Ir3Lu on amorphous HfSiO4 with 4.5 O/nm² between them was studied in ML-r2SCAN (remark: a learned potential made the glass; this method failed a lab check), where its EWF equals 4.77 eV.
Sr3Ti on amorphous HfO2 was studied in ML-r2SCAN (remark: a learned potential made the glass; this method failed a lab check), where its EWF equals 3.25 eV.
Within ML-r2SCAN, Pt3La on amorphous HfO2 (remark: a learned potential made the glass; this method failed a lab check) is found to have an EWF of 4.12 eV.
Within ML-r2SCAN, the a-ZrO$_{2}$/Ba$_{3}$Pt interface, with 7 interfacial O atoms per nm² (remark: a learned potential made the glass; this method failed a lab check) is found to have an EWF of 3.63 eV.
Within ML-r2SCAN, the a-HfO$_{2}$/Nb$_{3}$Rh interface (remark: a learned potential made the glass; this method failed a lab check) is found to have an EWF of 3.80 eV.
Within ML-r2SCAN, the a-ZrO$_{2}$/largely disordered HfSr interface (remark: a learned potential made the glass; this method failed a lab check) is found to have an EWF of 3.51 eV.
the a-SiO$_{2}$/Hf$_{3}$Pd interface was studied in ML-r2SCAN (remark: a learned potential made the glass; this method failed a lab check), where its EWF equals 3.78 eV.
Within ML-r2SCAN, the a-Al$_{2}$O$_{3}$/Hf$_{3}$Ta interface (remark: a learned potential made the glass; this method failed a lab check) is found to have an EWF of 3.66 eV.